Machine-learning estimates, not calculations

PdCoO2(01-12) (R-3m)/GeSe(100) (Pnma)
functional: surrogate r2SCAN+rVV10
remark: this method failed a lab check: work of separation
work of separation: 0.89 J/m²

YB2(10-11) (P6/mmm)/Mo3Al2C(110) (P4132)
functional: surrogate r2SCAN+rVV10
work of separation: 3.92 J/m²